Estimates, from a fitted model

ML-estimated shear modulus μ [gigapascals]
Ge₀.₈Sn₀.₂O₂ | 120
CaLiF3 | 44
InO | 29
GdPbZr | 35
Lu₄O₈Si | 75
CdCrSi | 50
Cr0.97Fe0.03 [Im-3m] | 110
VNbCr1.9Ti0.1O8 | 74